Estimated by a model fitted to DFT

Task: estimate the ML-HSE06 result for S on O's site next to interstitial Fe in monoclinic HfO2 (P21/c).
Answer: association energy (isolated defects minus complex) for $\mathrm{S_{O}}^{0}$ + $\mathrm{Fe_{i}}^{2-}$ -> ($\mathrm{S_{O}}$-$\mathrm{Fe_{i}}$)$^{2-}$ 0.78 eV